Estimated by a model fitted to DFT

## monoclinic HfO2 (space group P21/c), C on O's site next to W on Hf's site
ML-HSE06 results
remark: shallow levels aren't counted
trap level E$_t$ − E$_v$ (2-/3-): 5.64 eV

## theta-aluminium oxide, Ga substituting for Al complexed with P substituting for O
estimated HSE06 results
remark: shallow levels aren't counted
trap level E$_t$ − E$_v$ (+/0): 2.39 eV

## 3C-SiC (space group F-43m), Al on C's site next to interstitial Na
ML-HSE06 results
remark: shallow levels aren't counted
trap level E$_t$ − E$_v$ (+/0): 0.95 eV

## monoclinic ZrO2 (space group P21/c), vacancy of Zr next to interstitial N
surrogate HSE06 results
remark: shallow levels aren't counted
trap level E$_t$ − E$_v$ (+/-): 1.87 eV